UO3 (space group Pm-3m) was studied in ML-DFT (r2SCAN), where its incompressibility equals 176 GPa.

Within ML-r2SCAN+rVV10 with HSE06 band edges, cesium chloride (110) grown on tellurium trioxide (01-12) is found to have a valence band offset of CsCl with respect to TeO3 of 2.22 eV.